The (11-20) surface of Y2Mg2Ge2Te in R3m was studied in ML-DFT (r2SCAN), where its adsorption energy E$_{ads}$ of F at the r2SCAN level equals -2.49 eV.
Ag$_5$SbTe$_4$ in Cmc2$_1$ was studied in ML-hybrid DFT (HSE06), where its optical permittivity ε$_{opt}$ equals 12.0.
A dilute Sn impurity in Rh was studied in ML-DFT (r2SCAN), where its heat of solution ΔH$_{sol}$ from the pure element equals -0.70 eV.
Within ML-DFT (r2SCAN), a neutral Mg vacancy (V$_{Mg}$) in PbNdMgOsO$_6$ in P2$_1$ (μ_Mg at the Mg-rich limit) is found to have a formation enthalpy of 5.43 eV.
IrO$_2$(110)/monolayer WSSe (Se side down) was studied in ML-r2SCAN+rVV10, where its work of separation without relaxation equals 0.51 J/m^2.
A dilute Ta solute in Mo in Im-3m was studied in ML-DFT (r2SCAN), where its heat of solution ΔH$_{sol}$ from the pure element equals -0.67 eV.
A (101) slab of lanthanum aluminum bromide (LaAlBr$_6$) in Pnna was studied in ML-DFT (r2SCAN), where its ionisation energy equals 7.47 eV.
intermetallic BaZnBi$_2$ in I4/mmm was studied in ML-DFT (r2SCAN), where its bare plasma frequency ω$_{pl}$ equals 3.79 eV.
Within ML-DFT (r2SCAN), Ce$_6$Mg$_{23}$UFeAs$_3$ in P3m1 is found to have a bulk modulus K of 42.6 GPa.
Within ML-HSE06 with spin–orbit coupling, the AlGaSb (Al content 81.25%)/In$_{0.8125}$Al$_{0.1875}$As$_{0.9375}$Sb$_{0.0625}$ heterojunction, (001) orientation, at the in-plane lattice constant of InAs$_{0.25}$P$_{0.75}$ (remark: this method failed a lab check) is found to have a conduction-band offset (In$_{0.8125}$Al$_{0.1875}$As$_{0.9375}$Sb$_{0.0625}$ minus Al$_{0.8125}$Ga$_{0.1875}$Sb) of -0.90 eV.
Within ML-DFT (r2SCAN), Nb on GaSb(001) is found to have a γ$_{int}$ of 0.48 J/m^2.
Within ML-r2SCAN+rVV10 with HSE06 band edges, TmTl(111) on top of ScAl$_3$N$_4$(010) [wurtzite (11-20)] (remark: this method failed a lab check; 4f levels left out) is found to have a barrier height Φ$_{Bn}$ of 2.00 eV.
Within an ML model of a dielectric-dependent hybrid with spin–orbit coupling, the K$_{0.5}$Ag$_{0.5}$TaO$_3$/Ba$_{0.5}$Sr$_{0.5}$TiO$_3$ heterojunction, (001) orientation, at the in-plane lattice constant of SrTiO$_3$ (remark: this method failed a lab check) is found to have a valence-band offset (K$_{0.5}$Ag$_{0.5}$TaO$_3$ minus Ba$_{0.5}$Sr$_{0.5}$TiO$_3$) of -0.05 eV.
YF$_3$(101) covered by GeAsSe(001) was studied in ML-r2SCAN+rVV10 (remark: this method failed a lab check), where its work of separation per unit area equals 0.27 J/m^2.
ZrGe$_5$P in P4/mmm was studied in ML-DFT (r2SCAN), where its formation energy equals -0.08 eV atom⁻¹.
Si$_{0.75}$Y$_{0.13}$Ca$_{0.12}$O$_{1.815}$ glass was studied in ML-r2SCAN+rVV10 (remark: a learned potential made the glass), where its Young's modulus E equals 70 GPa.
Substitutional As on the Te site (As$_{Te}$) in ordered Cd$_{0.875}$Zn$_{0.125}$Te in F-43m was studied in ML-DD-RSH-CAM (remark: further charges may be stable), where its (0/−1) acceptor level above the valence band equals 0.32 eV.
Ca$_4$ScAl$_2$BiO$_{10}$ in Ima2 was studied in ML-DFT (r2SCAN), where its effective mass of electrons equals 1.00 mₑ.
ordered Ti$_{1.5}$Zr$_{0.5}$Ta in P-1 was studied in ML-DFT (r2SCAN), where its bare plasma frequency ω$_{pl}$ equals 2.85 eV.
Within ML-DFT (r2SCAN), the (30-1) surface of TbY3S6 in P21/m (remark: 4f levels left out) is found to have an ionisation energy of 6.23 eV.
Within ML-r2SCAN+rVV10, amorphous In73Si18Sb9 oxide (remark: a learned potential made the glass) is found to have a formation energy of -2.00 eV atom⁻¹.
W with S in solid solution (600 K) was studied in ML-DFT (r2SCAN), where its GB segregation free energy equals -2.93 eV.
Within ML-DFT (r2SCAN), a dilute Hf impurity in Pt is found to have a heat of solution ΔH$_{sol}$ from the pure element of -4.50 eV.
Within ML-DFT (r2SCAN), an intermetallic Y$_4$Fe$_4$In(011) slab in C2/m is found to have a γ$_{surf}$ of 1.22 J/m^2.